Predictions of a model fitted to DFT for possibly hypothetical materials (not calculations):

When Li$_{7}$V$_{7}$AgAsO$_{24}$ [P$\bar{1}$] is calculated with ML-r2SCAN (remark: without LO-TO splitting), the highest zone-center phonon is 985 cm-1. We ran ML-PBEsol on CaFe$_{2}$Ni$_{2}$C [Pbca] and found that its resistivity at 300 K is 48 μΩ cm. We ran ML-r2SCAN+rVV10 on the 1L-antimonene/Ru (11$\bar{2}$0) interface and found that its unrelaxed work of separation is 4.67 J/m². We ran ML-r2SCAN+rVV10 on a (102) slab of Mg$_{4}$TeSeO$_{2}$ [I$\bar{4}$2m] and found that its ionization potential is 5.34 eV. We ran ML-r2SCAN on a (221) slab of LaScIn$_{2}$O$_{6}$ [Pm$\bar{3}$m] and found that its surface energy is 0.79 J/m2. When a (001) slab of copper cadmium tin selenide [I$\bar{4}$2m] is calculated with ML-r2SCAN, the adsorption energy of NH3 by r2SCAN is -0.59 eV. We ran ML-r2SCAN on the crystalline TaTi/a-Al$_{2}$O$_{3}$ interface (remark: a learned potential made the glass; this method failed a lab check) and found that its effective work function is 3.81 eV. When V vacancy in VFeO4 [C2/c] is calculated with ML-HSE06 (remark: further charges may be stable), the transition level above valence band (+1/0) is 1.42 eV. When BaCeN$_{2}$ [I$\bar{4}$2d] is calculated with ML-r2SCAN, the formation energy is -1.19 eV/atom. We ran ML-r2SCAN on TaNb$_{2}$B$_{4}$ [Immm] and found that its formation energy is -0.84 eV/atom. When a-Ga$_{4}$Mo (mass density 2.153 g cm⁻³) is calculated with ML-r2SCAN+rVV10 (remark: a learned potential made the glass), the formation energy is 0.14 eV/atom. When the a-Lu$_{0.6}$P$_{0.4}$O$_{1.16}$N$_{0.5}$/GaN interface is calculated with ML-r2SCAN with hybrid band edges (remark: a learned potential made the glass; this method failed a lab check), the electron barrier is 2.48 eV.